{"formula": "Sr2Ni3Ge", "sg": "Fmmm", "xc": "ML-DFT (r2SCAN)", "ω_p [eV]": 2.94}
{"formula": "ZrMo2Ni4 intermetallic", "sg": "I4/mmm, #139", "case": "(001) facet", "xc": "ML-DFT (r2SCAN)", "work function Φ [eV]": 4.50}
{"formula": "Li2BeCl4 (lithium beryllium chloride)", "sg": "Fd-3m, #227", "xc": "ML-DFT (r2SCAN)", "r2SCAN electronic dielectric constant": 2.89}
{"formula": "barium(110)/Ti-terminated lead titanate (100) interface", "xc": "ML-r2SCAN+rVV10 with HSE06 band edges", "n-type SBH [eV]": 0.16}
{"formula": "Fm-3m lead selenide (100) on a P63/mmc boron nitride (0001) substrate", "xc": "ML-r2SCAN+rVV10 with HSE06 band edges", "VBM of the film relative to the substrate [eV]": 2.34}
{"formula": "(112) yttrium tantalate surface", "sg": "I41/a, #88", "xc": "ML-DFT (r2SCAN)", "E_surf [J m⁻²]": 1.18}
{"formula": "HfInY4 intermetallic", "sg": "P6/mmm, #191", "xc": "ML-DFT (r2SCAN)", "shear modulus G [GPa]": 34.8}
{"formula": "ZrAl11", "sg": "I41/amd", "xc": "ML-DFT (r2SCAN)", "compression modulus [GPa]": 93}
{"formula": "Na3Zr2O6 (sodium zirconium oxide)", "sg": "I4/mmm, #139", "case": "(001) facet", "xc": "ML-DFT (r2SCAN)", "work function Φ [eV]": 4.94}
{"formula": "R-3m Ba3Nb2O8(01-12) with a Fm-3m silver(111) overlayer, coincidence cell 3", "xc": "ML-r2SCAN+rVV10", "remark": "this method failed a lab check", "ideal work of separation (W_sep) [J m⁻²]": 0.60}
{"formula": "BaNi6As2 (barium nickel arsenide)", "sg": "P4/mmm, #123", "xc": "ML-DFT (r2SCAN)", "estimated electronic band gap [eV]": 0.00}
{"formula": "Tc2O5F4", "sg": "P21/c, #14", "xc": "ML-r2SCAN+rVV10", "electron effective mass m* [m_e]": 12.9}
{"formula": "Sc4CoPd2 intermetallic", "sg": "R-3m, #166", "case": "(10-11) facet", "xc": "ML-RPBE", "O adsorption energy (RPBE) [eV]": -2.67}
{"formula": "Ba2MgC6O6N6", "sg": "R-3, #148", "case": "N_{i} diffusion, ion charge: 2, path: the easiest", "xc": "ML-r2SCAN on a learned potential's paths", "activation barrier for hopping [eV]": 0.85}
{"formula": "Ba3ThZnB2S9", "sg": "P1", "case": "(1-10) surface, from the bulk band edges", "xc": "ML-hybrid DFT (HSE06)", "valence band maximum below the vacuum level [eV]": 6.04}
{"formula": "Bi12Sc3WCo28 intermetallic", "sg": "P1, #1", "xc": "ML-DFT (r2SCAN)", "estimated electronic band gap [eV]": 0.00}
{"formula": "amorphous Sc-doped Ta2O5 (19 cation % Sc)", "xc": "ML-r2SCAN+rVV10", "remark": "a learned potential made the glass", "tensile modulus [GPa]": 97}
{"formula": "calcium-boron-carbon glass (75 at.% Ca, 19 at.% B and 6 at.% C)", "xc": "ML-DFT (r2SCAN)", "remark": "a learned potential made the glass; the modulus is about 15% above a fully relaxed glass's", "tensile modulus [GPa]": 21.0}
{"formula": "Zr2MgAg2 intermetallic", "sg": "P4/mbm, #127", "xc": "ML-DFT (r2SCAN)", "room-temperature resistivity [μΩ-cm]": 74}
{"formula": "Tb5YN4 (terbium yttrium nitride)", "sg": "P-3m1, #164", "case": "neutral N vacancy defect, μ_N at the N-rich limit", "xc": "ML-DFT (r2SCAN)", "formation energy [eV]": 4.43}
{"formula": "amorphous Si17.9B10.5Y6.2Al4.3O48.9N12.2", "xc": "ML-r2SCAN+rVV10", "remark": "a learned potential made the glass", "formation energy per atom (E_form) [eV/atom]": -2.62}
{"formula": "silicon/amorphous P0.5Ti0.5O1.64N0.41 interface", "xc": "ML-r2SCAN with hybrid band edges", "remark": "a learned potential made the glass; this method failed a lab check", "CBM of the insulator relative to the semiconductor [eV]": 0.74}
{"formula": "V2Ga2Cu2S5O5", "sg": "Pnma, #62", "xc": "ML-DFT (r2SCAN)", "m_h* [m_e]": 2.98}
{"formula": "Rb3Hg2PbCl2F5", "sg": "P-1, #2", "xc": "ML-r2SCAN+rVV10", "heat of formation [eV/atom]": -2.19}
{"formula": "K4Ga2O5 (potassium gallium oxide)", "sg": "C2/c, #15", "case": "300 K", "xc": "ML-r2SCAN+U", "k_L (no isotope scattering) [W/(m K)]": 1.30}
{"formula": "neodymium carbodiimide", "sg": "F-43m, #216", "case": "300 K", "xc": "ML-DFT (r2SCAN)", "k_L (no isotope scattering) [W/(m K)]": 2.62}
{"formula": "AgMg(110)/Pb-terminated lead titanate (100) interface", "xc": "ML-r2SCAN+rVV10", "remark": "this method failed a lab check", "separation work [J m⁻²]": 0.74}
{"formula": "SrPtSi", "sg": "P213", "case": "neutral Si vacancy, Si-rich", "xc": "ML-DFT (r2SCAN)", "formation energy [eV]": 3.07}
{"formula": "PaTaO5 (protactinium tantalum oxide)", "sg": "Pbcm, #57", "case": "(110) facet", "xc": "ML-DFT (r2SCAN)", "E_surf [J m⁻²]": 0.99}
{"formula": "(103) ThCGe2 surface", "sg": "Pnma, #62", "xc": "ML-r2SCAN+rVV10", "work function Φ [eV]": 3.80}
{"formula": "K4CdO3 (potassium cadmium oxide)", "sg": "Cc, #9", "xc": "ML-DFT (r2SCAN)", "r2SCAN electronic dielectric constant": 3.16}
{"formula": "amorphous Al20.2Si16Sr5.9O37.7N20.3", "xc": "ML-hybrid DFT (HSE06)", "remark": "a learned potential made the glass", "estimated E_gap (incl. tail states) [eV]": 4.16}